Task: estimate the ML-r2SCAN+rVV10 result for FrYHgSe3 (space group R-3m).
Answer: E_f -1.42 eV atom⁻¹